Output of a DFT surrogate for possibly hypothetical materials:

Within ML-r2SCAN+rVV10, 42.9La2O3–50MgO–7.1CaO glass (mol%) (remark: a learned potential made the glass) is found to have a Young's modulus of 85 GPa.
Within ML-r2SCAN+rVV10, 38.1Y2O3–31.4Ga2O3–30.5HfO2 glass (mol%) (remark: a learned potential made the glass) is found to have a Young's modulus of 117 GPa.
glassy Ni81Zr7Hf12 was studied in ML-r²SCAN (remark: a learned potential made the glass; the modulus is about 15% above a fully relaxed glass's), where its Young's modulus equals 122 GPa.
Si40N31H29 glass (ρ = 2.800 g/cm³) was studied in ML-r2SCAN+rVV10 (remark: a learned potential made the glass), where its Young's modulus equals 196 GPa.
Within ML-r2SCAN+rVV10, 71.4TeO2–19Bi2O3–4.8SiO2–4.8SnO2 glass (mol%) (remark: a learned potential made the glass) is found to have a Young's modulus of 44 GPa.
48.9TeO2–29.8GeO2–14.9TiO2–6.4Al2O3 glass (mol%) was studied in ML-r2SCAN+rVV10 (remark: a learned potential made the glass), where its Young's modulus equals 58 GPa.
Within ML-r2SCAN+rVV10, Al0.49Hf0.33Si0.18O1.108N0.431 glass (remark: a learned potential made the glass) is found to have a Young's modulus of 158 GPa.
Within ML-r2SCAN+rVV10, Se3Zn86S11 glass (remark: a learned potential made the glass) is found to have a Young's modulus of 66 GPa.